Predictions of a model fitted to DFT for possibly hypothetical materials (not first-principles results)

Sc₃BaO (space group Pmmm); ML-DFT-r2SCAN; real part ε1 of the complex permittivity for 633 nm light -1
GdSb₂O₄Cl (space group P4/mmm); ML-r2SCAN shifted to the HSE06 gap; Δn at 589 nm 0.12
Tl₇Cu₁₆SiO₃₂ (space group P1); ML-r2SCAN+U; maximum atomic magnetic moment μ_max 0.6 μ_B
Zr₃RhSn (space group Cmcm); ML-DFT-r2SCAN; R at the reflectance dip 45 %
Ta₅Ti₄Sn (space group P6/mmm); ML-DFT-r2SCAN; predicted band gap in the presence of spin-orbit coupling 0.0 eV
Zn2VO3 (space group P-3m1), at 300 K; ML-r2SCAN+U; lattice contribution to the thermal conductivity with 100 nm grains 7 W/m-K
Sc₂AgSn (space group P4/mmm); ML-DFT-r2SCAN; lowest plasma frequency ωp 3.3 eV
Cs2LiTaTe4 (space group Fddd); ML-r2SCAN+rVV10 shifted to the HSE06 gap; direct absorption edge (α = 1 μm⁻¹) 2.2 eV
Ni2Pt3P (space group C2/m); ML-DFT-HSE06; predicted band gap in the presence of spin-orbit coupling 0.0 eV
Sc4Rh3Ir (space group I4/mmm); ML-DFT-r2SCAN; Im(ε) at 633 nm 10
SrPtTeO₆ (space group P312); ML-DFT-r2SCAN; stabilisation energy of the hole polaron 234 meV
Sc₃IrSi₃ (space group C2/m); ML-DFT-r2SCAN; speed of longitudinal sound waves 6.5 km s⁻¹
La₂Ni₄PdP₃ (space group P-4m2); ML-DFT-r2SCAN; bare intraband plasma frequency ħω_p 3.2 eV
CuYS2 (space group R-3m); ML-DFT-r2SCAN; mh* (ab plane) 1.0 m_0
GdMoGe (space group Pnma); ML-DFT-r2SCAN; absorption cross section per unit volume of a small sphere in water from 700 to 1350 nm 4.5 μm²/μm³
P63/mmc Re(0001) on P-3m1 Sc2C(0001); ML-r2SCAN+rVV10; ΔΦ (film relative to the substrate) 0.8 eV